Within ML-r²SCAN+rVV10, triclinic C$_{6}$H$_{2}$O$_{2}$F$_{4}$·3H$_{2}$O (P$\bar{1}$) is found to have a m$_{h}$ of 11 m_0.

monoclinic K$_{3}$InCuP$_{4}$ (Cc) was studied in ML-HSE06 with spin-orbit coupling where it matters, averaged at 300 K, over all directions, where its direction-averaged hole mass from HSE06 equals 1.2 m_0.

Within ML-DFT (r2SCAN), trigonal RaYAtO$_{6}$ (P312) is found to have a m$_{h}$ of 4 m_0.

LiAl2PS2 (Cmc21) was studied in ML-DFT (r2SCAN), where its m$_{h}$ equals 1.4 m_0.